# Values estimated by a neural network for real and hypothetical materials (not first-principles results)

amorphous SiO2/HfO2 interface modified by an oxide layer of 50 at.% Cs and 50 at.% Hg on a cation basis / ML-r2SCAN (remark: a learned potential made the glass; this method failed a lab check; the HfO2 is largely crystalline) / gate threshold voltage shift: -1.664 V
Pnma BaSi2O5(100) on C2/m MgV2O6(001) / ML-r2SCAN+rVV10 (remark: this method failed a lab check) / work of separation (WoS): 0.59 J m-2
BeO(11-20) (P63mc) on CsS(011) (Immm) / ML-r2SCAN+rVV10 (remark: this method failed a lab check) / work of separation (WoS): 0.23 J m-2
monolayer PtSe2 on Co(10-10) / ML-r2SCAN+rVV10 / work per unit area to rigidly separate the interface: 1.63 J m-2
Ge/Si0.96875Ge0.03125 on Si0.75Ge0.25(001) / ML-HSE06+SOC (remark: this method failed a lab check) / conduction band offset Ec(second layer) − Ec(first layer): -0.52 eV
LaCeO2Br2 in P4mm, tetragonal / ML-r2SCAN+U / effective mass (holes): 31.3 m_e
C2/m As2Te3(001) on Pnma La2TiO5(001) / ML-r2SCAN+rVV10 with HSE06 band edges / valence band offset Ev(film) − Ev(substrate): 2.33 eV
CaGd2O4 in Cmcm / ML-PBE0 / high-frequency dielectric constant: 3.78
non-crystalline As0.85Ge0.15 / ML-r2SCAN+rVV10 (remark: a learned potential made the glass) / volumetric mass density: 4.81 g/cm3
largely disordered PdTi/amorphous HfO2 / ML-r2SCAN (remark: a learned potential made the glass) / unrelaxed Wad: 3.76 J m-2
Pa-3 CuS2(100) on P42/mnm MgSb2O6(101) / ML-r2SCAN+rVV10 with HSE06 band edges (remark: this method failed a lab check) / n-type barrier height: 0.52 eV
TaCr2–InP(100) interface / ML-r2SCAN / interface energy E_int: 0.49 J m-2
Ba3Y2O6 in I4/mmm, tetragonal, Cl_{O} center / ML-HSE06 (remark: further charges may be stable) / ε(1+/0) − Ev: 3.49 eV
In0.1875Ga0.8125As0.625P0.375/Al0.6875Ga0.3125As on GaAs(001) / ML-HSE06+SOC (remark: this method failed a lab check) / conduction band offset Ec(second layer) − Ec(first layer): 0.25 eV
Ti3Lu/amorphous Al2O3, interfacial oxygen 2 nm⁻² / ML-r2SCAN (remark: a learned potential made the glass; this method failed a lab check) / EWF: 3.46 eV
Pt3Si2 in Fdd2, orthorhombic / ML-r2SCAN / estimated band gap: 0.00 eV
SnGe3Pd3Au in F-43m / ML-r2SCAN / unscreened plasma frequency: 5.85 eV
LuBiTe3 in R3m, rhombohedral / ML-r2SCAN+rVV10 / estimated band gap: 1.22 eV
β-Al1.5In0.5O3/β-Al0.5In0.25Ga1.25O3 on β-AlIn0.25Ga0.75O3(001) / an ML model of a dielectric-dependent hybrid+SOC (remark: this method failed a lab check) / valence band offset Ev(first layer) − Ev(second layer): -0.32 eV
BeV3ZnIn3N2 in Cmcm, orthorhombic / ML-r2SCAN / bulk modulus B0: 112 GPa
ZnWO4 in P-1, (01-1) surface, from the bulk band edges / ML-r2SCAN / ionisation energy: 7.86 eV
Zr8Bi4SbAsP2 in Amm2, orthorhombic, (011) facet / ML-r2SCAN / γ_surf: 1.11 J m-2
TiSi(210) (Pnma) on a Cu3VS4(110) (P-43m) substrate / ML-r2SCAN+rVV10 with HSE06 band edges (remark: this method failed a lab check) / n-type barrier height: 0.81 eV
Ca3(PO4)2 in R-3m, rhombohedral, Gd_{Ca} center, at the chemical potential limit most favorable to the defect / ML-r2SCAN with HSE06 band edges (remark: further charges may be stable) / energy of defect formation with the Fermi level at the gap centre: -0.16 eV